Rough figures, taken from calculations and perturbed at random

We ran approximate DFT-HSE06 on C(Si)-Mg(Si) in 4H-carborundum and found that its (-2/-1) double acceptor level below the conduction band is 1.27 eV.